Wherever a method is named below, the value is a machine-learned estimate of what it would give, not a calculation or measurement. Some random noise has been added.

With exchange and correlation described by ML-estimated HSE06, the binding energy for W occupying one Ce site with the N_i defect as its nearest neighbour in CeO2 (remark: all defects neutral) is about 1.3 eV.
Here the neutral complex binding energy for one La atom in place of a host Sc atom and a single O vacancy in adjacent positions in the bixbyite Sc2O3 lattice is given by ML-estimated HSE06 as 0.1 eV.
Density functional theory with ML-estimated HSE06 puts the pair binding energy (neutral charge states, negative if unbound) for the O interstitial and the Cr interstitial side by side in rutile SnO2 at about 2.7 eV.
Applied to β-Si3N4 with Cd at a site normally held by Si sitting right next to the H_N substitutional defect, ML-estimated HSE06 gives the pair binding strength (energy by which the neutral pair lies below its separate neutral constituents) as 4.2 eV.
For a system consisting of one W atom adsorbed on the sheet and an adsorbed Cl atom on neighbouring sites in monolayer WS2, the ML-estimated HSE06 pair dissociation energy (energy needed to split the neutral pair into isolated neutral defects) is about 3.62 eV.
The table lists the ML-estimated HSE06 defect-pair binding energy (all species neutral, positive for attraction) for the 1NN complex of an extra Cu atom between lattice sites with a single Pt interstitial in rutile GeO2 as 1.0 eV.
With exchange and correlation described by ML-estimated HSE06, the pairing energy (isolated neutral defects minus neutral pair, positive if bound) for the P-on-O substitution paired with substitutional Mo on the Sn site at nearest-neighbour distance in litharge-type SnO is 1.0 eV.
For a pair of adjacent defects in zinc-blende GaAs comprising a single Ta interstitial and an extra Sc atom between lattice sites, the neutral binding energy (referenced to the two isolated neutral defects, positive if pairing is favoured) expected from ML-estimated HSE06 is about 1.0 eV.
The table lists the ML-estimated HSE06 binding energy (separated minus paired, all defects neutral) for a defect pair in SiO2 (P3221) with Au at an interstitial site next to the Ba_Si substitutional defect as about 4.27 eV.
Evaluating the binding energy (separated minus paired, all defects neutral) for the 1NN complex of an added Hf atom on top of the layer with the As-on-Mo substitution in monolayer MoTe2 with ML-estimated HSE06 gives 2.5 eV.
